Tl(0001)/monolayer PdS2 was studied in ML-r2SCAN+rVV10 with HSE06 band edges (remark: this method failed a lab check), where its Ec − EF at the interface equals 0.43 eV.

Within ML-r2SCANh, BaGa2O4 [Pna21] is found to have an ε(0) of 11.2.

AuNiIn2 [P4/mmm] was studied in ML-r2SCAN, where its formation energy equals -0.12 eV atom⁻¹.

Within ML-r2SCAN, amorphous B47Na19Si17As17 oxide (remark: a learned potential made the glass) is found to have a low-frequency dielectric constant of 5.20.

the Al5As4(112) surface [P41212] was studied in ML-RPBE, where its energy of nitrogen adsorption with the revised Perdew–Burke–Ernzerhof (RPBE) functional equals -0.64 eV.

B6Mo3Ru2 [P4mm] was studied in ML-r2SCAN, where its mean linear CTE at 300 K equals 5.8 ppm/K.

Within ML-r2SCAN, the (100) surface of RbKLi6Si2O8 [C2/m] (from the bulk band edges) is found to have a valence band maximum below the vacuum level of 4.12 eV.

The neutral Va_{Rh} defect in RhNi3Pt2 [P2/c] (Rh-rich chemical potentials) was studied in ML-r2SCAN, where its energy of formation equals 1.29 eV.

Within ML-PBEsol, the Nb2PTe2(0001) surface [R-3m] is found to have a specific surface energy of 0.14 J m⁻².

The (010) surface of ScW2B [Cmcm] was studied in ML-PBEsol, where its electron work function equals 3.24 eV.

Ra9Cr3B3IrPd6 [P3m1] was studied in ML-r2SCAN, where its K0 equals 27.4 GPa.

Within ML-r2SCAN+D3, amorphous SiSbSeS (atomic ratio Si:Sb:Se:S = 21:10:50:19) (remark: a learned potential made the glass) is found to have a formation energy per atom of -0.37 eV atom⁻¹.

Within ML-r2SCAN, Nb4Al4Fe3Cu [P4/mmm] is found to have a plasma frequency of 2.69 eV.

Within ML-r2SCAN, BaCa2In8Ni3Sn4 [C2] is found to have a shear modulus μ of 29.6 GPa.

the ThLaSe6 bilayer was studied in ML-r2SCAN+rVV10 (remark: this method failed a lab check), where its work of adhesion (Wad) equals 0.348 J m⁻².

Sr2PtHfO6 [C2/m] was studied in ML-r2SCAN, where its clamped-ion dielectric permittivity ε(∞) equals 5.16.

ordered Hg0.5Mg0.5Te [Pbcn] was studied in ML-r2SCAN+rVV10 (remark: without LO-TO splitting), where its highest Γ-point phonon frequency equals 284 cm⁻¹.

Mg2Cr2PbS7 [C2] was studied in ML-r2SCAN+rVV10, where its direction-averaged phonon thermal conductivity of the isotopically pure crystal at 300 K from the Boltzmann transport equation with r2SCAN equals 3.9 W m⁻¹ K⁻¹.

Within ML-r2SCAN+rVV10, the neutral Va_{Se} defect in Cs4SnSe4 [P21/c] (Se-rich chemical potentials) is found to have an energy of formation of 1.93 eV.

Co(10-10)/monolayer SnS2 was studied in ML-r2SCAN+rVV10, where its unrelaxed work of adhesion equals 5.77 J m⁻².

Within ML-r2SCAN, UPtCo [P-3m1] is found to have a formation energy of -0.48 eV atom⁻¹.

GaSbTe [Pbam] was studied in ML-r2SCAN+rVV10, where its predicted bandgap equals 0.91 eV.

Within ML-r2SCAN, BaGa on amorphous ZrO2 (remark: a learned potential made the glass; this method failed a lab check) is found to have a metal gate effective work function of 3.53 eV.

Within ML-r2SCAN+rVV10 with HSE06 band edges, monolayer SnSe2 on Ti2CCl2 (remark: this method failed a lab check) is found to have an Ec − EF at the interface of 0.20 eV.